Estimates for ideal, clean interfaces

Cr(111) [Im-3m] on a FeNi<sub>3</sub>(111) [Pm-3m] substrate by ML-estimated r²SCAN+rVV10 → work of separation 4.17 J/m²